At the ML-r2SCAN+rVV10 level, K3Ag9P10F2 (space group C2/m) shows a K0 of 61 GPa.

At the ML-r2SCAN+rVV10 level, AlWReO8 (space group P3m1) shows a K0 of 38 GPa.

According to ML-r2SCAN+rVV10, Pu2Br8F (space group C2/m) has a K0 of 16 GPa.

According to ML-r2SCAN+rVV10, KPb15Se16 (space group Im-3m) has a K0 of 52 GPa.